Surrogate-model predictions

compound & space group & case & functional & migration barrier [eV] \\
\hline
C & Fd-3m & Sb migration by the interstitial mechanism, diamond-cubic, charge +3 & ML-predicted DFT-HSE06 & 5.68 \\
MoS2 & P63/mmc & Ta migration by the interstitial mechanism, bulk 2H, charge +1 & ML-estimated DFT-HSE06 & 1.47 \\